# ML estimates for known or invented materials (not calculations)

formula & functional & remark & effective gate work function φ$_m$,eff [eV] \\
\hline
crystalline PdC–a-HfO$_2$ interface & ML-r2SCAN meta-GGA & a learned potential made the glass; this method failed a lab check & 4.38 \\
AlRh–a-Al$_2$O$_3$ interface, interfacial oxygen 4.5 nm⁻² & ML-r2SCAN meta-GGA & a learned potential made the glass; this method failed a lab check & 4.85 \\
largely disordered Au$_3$Tc–a-HfO$_2$ interface & ML-r2SCAN meta-GGA & a learned potential made the glass; this method failed a lab check & 4.77 \\
TlV–a-ZrO$_2$ interface & ML-r2SCAN meta-GGA & a learned potential made the glass; this method failed a lab check & 4.01 \\
Ba3Ca on amorphous ZrO2 with 2 O/nm² between them & ML-r2SCAN meta-GGA & a learned potential made the glass; this method failed a lab check & 3.49 \\
Rh$_3$Nb–a-Al$_2$O$_3$ interface & ML-r2SCAN meta-GGA & a learned potential made the glass; this method failed a lab check & 4.56 \\
Pt$_3$Mg–a-SiO$_2$ interface & ML-r2SCAN meta-GGA & a learned potential made the glass; this method failed a lab check & 4.11 \\
crystalline IrYN$_2$–a-ZrO$_2$ interface, interfacial oxygen 7 nm⁻² & ML-r2SCAN meta-GGA & a learned potential made the glass; this method failed a lab check & 4.40 \\
Hf$_3$Zr–a-Al$_2$O$_3$ interface & ML-r2SCAN meta-GGA & a learned potential made the glass; this method failed a lab check & 3.67 \\
largely disordered Zr$_3$Cu–a-Al$_2$O$_3$ interface & ML-r2SCAN meta-GGA & a learned potential made the glass; this method failed a lab check & 3.66 \\
crystalline Hf$_3$Cr–a-ZrO$_2$ interface & ML-r2SCAN meta-GGA & a learned potential made the glass; this method failed a lab check & 3.59 \\
crystalline HfPtC2 on amorphous Al2O3 with 2 O/nm² between them & ML-r2SCAN meta-GGA & a learned potential made the glass; this method failed a lab check & 4.41 \\
VCo–a-HfO$_2$ interface & ML-r2SCAN meta-GGA & a learned potential made the glass; this method failed a lab check & 3.94 \\
Re$_3$Pt–a-HfO$_2$ interface & ML-r2SCAN meta-GGA & a learned potential made the glass; this method failed a lab check & 4.35 \\
crystalline Sr on amorphous Al2O3 with 4.5 O/nm² between them & ML-r2SCAN meta-GGA & a learned potential made the glass; this method failed a lab check & 3.13 \\
Sb$_3$La–a-ZrO$_2$ interface, interfacial oxygen 7 nm⁻² & ML-r2SCAN meta-GGA & a learned potential made the glass; this method failed a lab check & 4.45 \\
Mo3Ca on amorphous HfO2 with 7 O/nm² between them & ML-r2SCAN meta-GGA & a learned potential made the glass; this method failed a lab check & 3.39 \\
crystalline Ta$_3$HfC$_4$–a-HfSiO$_4$ interface & ML-r2SCAN meta-GGA & a learned potential made the glass; this method failed a lab check & 4.23 \\
crystalline TiZrN$_2$–a-HfSiO$_4$ interface, interfacial oxygen 4.5 nm⁻² & ML-r2SCAN meta-GGA & a learned potential made the glass; this method failed a lab check & 4.91 \\
Ru3Ga on amorphous SiO2 & ML-r2SCAN meta-GGA & a learned potential made the glass; this method failed a lab check & 4.44 \\
largely disordered Sc–a-ZrO$_2$ interface & ML-r2SCAN meta-GGA & a learned potential made the glass; this method failed a lab check & 3.51 \\
TiCa–a-SiO$_2$ interface & ML-r2SCAN meta-GGA & a learned potential made the glass; this method failed a lab check & 2.98 \\
crystalline Ru$_3$W–a-ZrO$_2$ interface & ML-r2SCAN meta-GGA & a learned potential made the glass; this method failed a lab check & 4.28 \\
Mn$_3$Lu–a-HfO$_2$ interface & ML-r2SCAN meta-GGA & a learned potential made the glass; this method failed a lab check & 3.45 \\
Hf$_3$Mn–a-HfO$_2$ interface & ML-r2SCAN meta-GGA & a learned potential made the glass; this method failed a lab check & 3.50 \\
largely disordered Zn$_3$Ta–a-HfSiO$_4$ interface & ML-r2SCAN meta-GGA & a learned potential made the glass; this method failed a lab check & 4.09 \\
crystalline MoAlC2 on amorphous ZrO2 & ML-r2SCAN meta-GGA & a learned potential made the glass; this method failed a lab check & 3.83 \\
crystalline Ta3Sc on amorphous ZrO2 & ML-r2SCAN meta-GGA & a learned potential made the glass; this method failed a lab check & 3.61 \\
crystalline Mo3YN4 on amorphous HfO2 & ML-r2SCAN meta-GGA & a learned potential made the glass; this method failed a lab check & 3.67 \\
crystalline WN on amorphous HfO2 with 4.5 O/nm² between them & ML-r2SCAN meta-GGA & a learned potential made the glass; this method failed a lab check & 4.71 \\
CdZr–a-SiO$_2$ interface & ML-r2SCAN meta-GGA & a learned potential made the glass; this method failed a lab check & 3.72 \\
V$_3$Rh–a-ZrO$_2$ interface & ML-r2SCAN meta-GGA & a learned potential made the glass; this method failed a lab check & 4.05 \\